This document contains no calculations or measurements, only machine-learned estimates of what each named method would give. Some random noise has been added.

Density functional theory with ML-predicted r²SCAN puts the relaxed separation work for the CuPd(110)/ZnGa2O4(001) boundary decorated with 5.8 atoms/nm² of hydrogen (remark: not checked against measurements) at 0.6 J/m².
According to ML-predicted r²SCAN, the interface segregation energy (lowest-energy interface site minus semiconductor bulk site) for the zinc interstitial at the interface that SiGe(110) forms with Gd3Si5 (remark: an idealized interface) equals -2.79 eV.
We report the ML-predicted HSE06 E_b for neutral defects (isolated defects minus complex) for a vacancy–chlorine defect pair (V_W–Cl_S) in 2H-WS2 as 1.71 eV.
In the ML-predicted r²SCAN description of an extra copper atom between lattice sites at the junction of a-Nb0.9Ti0.1O2.45 and SiGe(001) (remark: an idealized interface; a learned potential made the glass), the segregation energy (final minus initial energy as the dopant leaves the semiconductor interior for the best interface site) is -0.3 eV.
ML-predicted r²SCAN+rVV10 | the Au(001)-on-ScB2(10-11) interface carrying an amount of oxygen equivalent to 0.50 ML (remark: this method has passed no lab check, and failed one on pairs that react) | work of separation (relaxed, with the impurity staying on whichever surface gives the lower energy) | about 1.2 J/m²
In this work, the segregation energy (minimum dopant energy over interface sites minus its energy within the semiconductor) for the a-TiZrO4/Ge(001) interface with an interstitial aluminum atom (remark: an idealized interface; a learned potential made the glass) at the ML-predicted r²SCAN level is about -5.78 eV.
ML-predicted r²SCAN | a single sodium interstitial located at the Si(001)/TaGe2 boundary (remark: an idealized interface) | dopant segregation energy | -1.33 eV
Our ML-predicted r²SCAN estimate of the segregation energy (energy change on moving the dopant from inside the semiconductor to its most stable interface site) for IrO2 on Si(001) with phosphorus occupying one Si site at the interface (remark: an idealized interface) is -1.5 eV.
Applied to Pt(001) bonded to baddeleyite-type HfO2(-111) with a sheet density of 1.2e15 hydrogen atoms per cm² in between (remark: not checked against measurements), ML-predicted r²SCAN gives the relaxed work of adhesion as about 0.3 J/m².
The entry for the complex formed by substitutional sodium and substitutional gallium in diamond cubic silicon (Fd3̄m, no. 227) records the ML-predicted HSE06 binding energy of the complex (positive if bound) for neutral pair from neutral constituents as 1.2 eV.
Q: What is the ML-predicted HSE06 interstitial trapping energy for hafnium at an interstitial site held at a dopant-vacancy complex of composition AsV in diamond cubic Si (Fd-3m) (remark: all defects neutral)? A: 3.57 eV.
If you need the vacancy-dopant cluster binding energy (amount by which the neutral cluster lies below all its isolated neutral parts) for the BeAl3V complex in diamond-cubic Ge (Fd-3m), ML-predicted HSE06 gives 2.09 eV.
